monoclinic C8H13I2ClO (P21) was studied in ML-r2SCAN+rVV10, where its electron density of states mass equals 7.6 m_e.
Within ML-r2SCAN+rVV10, Cs2LiCl3 (Cmcm) is found to have an electron density of states mass of 0.44 m_e.
Within ML-r2SCAN meta-GGA, trigonal FLi7O3 (P-3m1) is found to have an electron density of states mass of 0.70 m_e.
Ba2LaPaO6 (Fm-3m) was studied in ML-r2SCAN meta-GGA, where its electron density of states mass equals 28 m_e.
Within ML-r2SCAN+U, Sr6PuCo3O14 (Pnma) is found to have an electron density of states mass of 8.7 m_e.
Within ML-r2SCAN meta-GGA, Ta2Pd3Se8 (Pbam) is found to have an electron density of states mass of 1.18 m_e.
monoclinic ClF14InSSn4 (C2) was studied in ML-r2SCAN+rVV10, where its electron density of states mass equals 2.9 m_e.
K2S2 (Immm) was studied in ML-r2SCAN+rVV10, where its electron density of states mass equals 1.23 m_e.
Within ML-r2SCAN+rVV10, C10H13N5O4 (P21) is found to have an electron density of states mass of 9.4 m_e.
Within ML-r2SCAN+rVV10, triclinic C15H14CuIN6O2 (P-1) is found to have an electron density of states mass of 7.1 m_e.
trigonal O6Rh2SnZn (P-3m1) was studied in ML-r2SCAN+rVV10, where its electron density of states mass equals 1.19 m_e.
tetragonal Br4FU (I4/m) was studied in ML-r2SCAN+rVV10, where its electron density of states mass equals 17.1 m_e.
Within ML-r2SCAN+rVV10, monoclinic Br26C6CeCl6Pr15 (C2/c) is found to have an electron density of states mass of 8.8 m_e.
monoclinic LaNp2S6Tl3 (C2/m) was studied in ML-r2SCAN+rVV10, where its electron density of states mass equals 3.0 m_e.
monoclinic Ba3CdO8Ti2 (C2) was studied in ML-r2SCAN meta-GGA, where its electron density of states mass equals 2.60 m_e.
Within ML-r2SCAN+U, rhombohedral CrLaNa4O8Y2 (R-3m) is found to have an electron density of states mass of 3.2 m_e.
Cu5O2(NO4)2 (P-1) was studied in ML-r2SCAN meta-GGA, where its electron density of states mass equals 6.3 m_e.
triclinic C26H22CuN4S10 (P-1) was studied in ML-r2SCAN+rVV10, where its electron density of states mass equals 7.9 m_e.
Sn(SCN)2 (P-1) was studied in ML-r2SCAN+rVV10, where its electron density of states mass equals 3.3 m_e.
monoclinic H13C13N3 (P21/m) was studied in ML-r2SCAN+rVV10, where its electron density of states mass equals 6.2 m_e.
Within ML-r2SCAN meta-GGA, monoclinic Tl2GeH6C (Cm) is found to have an electron density of states mass of 1.01 m_e.
Within ML-r2SCAN+U+rVV10, V6S2Br8Cl3F3 (Cm) is found to have an electron density of states mass of 8.7 m_e.
Within ML-r2SCAN+U, monoclinic As3CrH2O10 (P21/c) is found to have an electron density of states mass of 0.63 m_e.
monoclinic Br3CuK (P21/c) was studied in ML-r2SCAN+U+rVV10, where its electron density of states mass equals 10.3 m_e.
Ba5In4Se4S7 (Imm2) was studied in ML-r2SCAN+rVV10, where its electron density of states mass equals 0.30 m_e.
Within ML-r2SCAN+rVV10, tetragonal As2CsNaSr2 (P4mm) is found to have an electron density of states mass of 0.207 m_e.
Within ML-r2SCAN meta-GGA, monoclinic Br7GaHgZn (P21/c) is found to have an electron density of states mass of 0.48 m_e.
triclinic Ni9O34Re6Ti2 (P1) was studied in ML-r2SCAN+U, where its electron density of states mass equals 9.4 m_e.
monoclinic CoCr2O12Sc3 (C2) was studied in ML-r2SCAN+U, where its electron density of states mass equals 7.7 m_e.
Within ML-r2SCAN+rVV10, monoclinic Ag6Ba3S4Se8Si3 (P21) is found to have an electron density of states mass of 0.31 m_e.
Within ML-r2SCAN+rVV10, monoclinic Ba2Br6KPu (P21/c) is found to have an electron density of states mass of 15.0 m_e.
Within ML-r2SCAN meta-GGA, tetragonal AgBS4Si (I-4) is found to have an electron density of states mass of 1.12 m_e.